Rough figures, taken from calculations and perturbed at random.

Checked the approximate r2SCAN meta-GGA vacancy formation energy for migration of the Cr<sub>Pt</sub>–Vac<sub>Pt</sub> pair in fcc Pt (remark: In r2SCAN the guest polarises the host, so that the supercell has 14 Bohr magnetons at the lowest form, and 8 at the saddle) and got about 0.56 eV.
Applied to MoTe<sub>2</sub>/Sb<sub>2</sub>Te<sub>3</sub> bilayer (remark: this method failed a lab check: barrier for holes), approximate r²SCAN+rVV10 with HSE06 band edges gives the valence band discontinuity ΔE<sub>v</sub> (positive if higher in Sb<sub>2</sub>Te<sub>3</sub>) as -0.29 eV.
For the (F<sub>i</sub> + F<sub>i</sub>) complex in InGaZnO<sub>4</sub> (P2/m, alloy in an ordered configuration) (remark: F_i can rearrange into a lower defect), the approximate HSE06 hybrid DFT E<sub>bind</sub> (positive if bound) for neutral defects is 2.66 eV.
Note on Pt<sub>i</sub> diffusion in orthorhombic YF<sub>3</sub> (q = +2): migration barrier along [0 1 0] with approximate HSE06 hybrid DFT is 1.5 eV.
Q: What is the approximate r2SCAN meta-GGA impurity segregation energy (interface minus bulk GaAs) for a substitutional Fe impurity (Al or Ga site) at the Al<sub>0.25</sub>Ga<sub>0.75</sub>As/GaAs(001) interface (1.56 × 10¹⁴ atoms per square centimeter)? A: about -0.06 eV.
With exchange and correlation described by approximate r2SCAN meta-GGA, the minimum computed energy of the pair at 3.91 Å relative to the pair at its shortest separation (total charge +2) for O on N's site next to P on Si's site in beta-Si3N4 (P63/m) is about -0.7 eV.
